# Neural-network predictions for possibly hypothetical materials

Compound  Symmetry  Theory  Result
CuF$_{3}$Li  P2$_{1}$/c  ML-DFT-r2SCAN  hole mass 15.4 m_e
FH$_{12}$I$_{3}$N$_{2}$O$_{2}$  P2$_{1}$/m  ML-r2SCAN+rVV10  hole mass 1.33 m_e
HfO$_{12}$P$_{4}$  P$\bar{1}$  ML-DFT-r2SCAN  hole mass 14.3 m_e
BaO$_{5}$PbPt  C2/c  ML-DFT-r2SCAN  hole mass 1.90 m_e
K3NiF6  I4/m  ML-r2SCAN+U  hole mass 8.4 m_e
HgF2  P-3m1  ML-DFT-r2SCAN  hole mass 2.56 m_e
CoGa$_{35}$N$_{36}$  P3m1  ML-DFT-r2SCAN  hole mass 3.6 m_e
Cl$_{4}$F$_{2}$KPbY  P3  ML-r2SCAN+rVV10  hole mass 2.95 m_e
Ca$_{2}$Hf$_{5}$O$_{12}$  P$\bar{1}$  ML-r2SCAN+rVV10, averaged at 300 K  mean hole mass 4.6 mₑ
BaSeSrTe  R3m  ML-r2SCAN+rVV10  hole mass 0.74 m_e
Fr2BaF6  C2  ML-DFT-r2SCAN  hole mass 14.4 m_e
As$_{3}$Cd$_{6}$In$_{3}$Rb$_{2}$S$_{7}$  P$\bar{1}$  ML-r2SCAN+rVV10  hole mass 0.86 m_e
C$_{8}$H$_{12}$Br$_{2}$O$_{4}$  P2$_{1}$/c  ML-r2SCAN+rVV10  hole mass 7.4 m_e
Cl$_{5}$KPbTl$_{2}$  Cmc2$_{1}$  ML-r2SCAN+rVV10  hole mass 1.13 m_e
K9Np7Ag7GeSe22S2  P-1  ML-r2SCAN+rVV10  hole mass 2.77 m_e
Se$_{3}$Zr  P2$_{1}$/m  ML-HSE06 with spin-orbit coupling where it matters, averaged at 300 K  mean hole mass in HSE06 0.59 mₑ
P$_{3}$Rb$_{5}$Se$_{20}$Y  Fmm2  ML-r2SCAN+rVV10  hole mass 5.4 m_e
Be$_{3}$CaO$_{4}$  P$\bar{6}$2c  ML-HSE06 with spin-orbit coupling where it matters, averaged at 300 K, over all directions  mean hole mass in HSE06 1.71 mₑ
In$_{2}$STe$_{3}$Zn  P1  ML-DFT-r2SCAN  hole mass 0.49 m_e
CaHfK$_{2}$O$_{4}$  Pmn2$_{1}$  ML-DFT-r2SCAN  hole mass 5.6 m_e
B$_{2}$Se$_{4}$Sr  Cc  ML-r2SCAN+rVV10  hole mass 1.38 m_e
CsS$_{4}$SrTa  P2$_{1}$/m  ML-r2SCAN+rVV10  hole mass 1.55 m_e
Cs3Cu2I5  Pnma  ML-r2SCAN+rVV10  hole mass 10.8 m_e
O$_{6}$Sr$_{3}$Te  Pa$\bar{3}$  ML-DFT-r2SCAN  hole mass 7.1 m_e